Machine-learning estimates, not calculations

formula; functional; remark; work of separation per unit area [J/m^2]
copper(I) chloride (110) [F-43m]/barium molybdate (101) [I4_1/a] junction; ML-predicted r2SCAN+rVV10; -; 0.27
tantalum nitride (100) [Fm-3m]/neodymium(0001) [P6_3/mmc] junction; ML-predicted r2SCAN+rVV10; -; 2.31
molybdenum diphosphide (010) [Cmc2_1]/Ti6Ge5(110) [Ibam] junction; ML-predicted r2SCAN+rVV10; -; 2.86
P63/mmc TiSe(10-10) on R-3m ScAlCO(01-12); ML-predicted r2SCAN+rVV10; this method failed a lab check: work of separation; 0.45